# A fitted model's guesses for materials that may not exist (not first-principles results)

| Compound | Theory | Remark | Mass per unit volume [g/cm^3] |
|---|---|---|---|
| Fe–Co–Hf–B metallic glass (53 at.% Fe, 16 at.% Co, 13 at.% Hf and 18 at.% B) | ML-DFT-r2SCAN | a learned potential made the glass | 9.13 |
| amorphous gallium zinc indium oxide (Ga₀.₆₈Zn₀.₂₁In₀.₁₁O₁.₃₉₅) | ML-r2SCAN+rVV10 | a learned potential made the glass | 5.48 |
| a-In₀.₅₆Zn₀.₂₃Ta₀.₂₁Ox | ML-r2SCAN+rVV10 | a learned potential made the glass | 7.09 |
| a-Ge–Si–Te–Se (9 at.% Ge, 48 at.% Si, 6 at.% Te and 37 at.% Se) | ML-r2SCAN+rVV10 | a learned potential made the glass | 3.55 |
| a-Ti₀.₄₄La₀.₃₈Nb₀.₁₈Ox | ML-r2SCAN+rVV10 | a learned potential made the glass | 5.12 |
| a-Si–As–Se (26 at.% Si, 6 at.% As and 68 at.% Se) | ML-r2SCAN+rVV10 | a learned potential made the glass | 3.45 |
| amorphous Al81Si19 oxynitride with 43% N | ML-r2SCAN+rVV10 | a learned potential made the glass | 3.07 |
| a-Y₀.₄₈Si₀.₄₅Ta₀.₀₇Ox | ML-r2SCAN+rVV10 | a learned potential made the glass | 4.31 |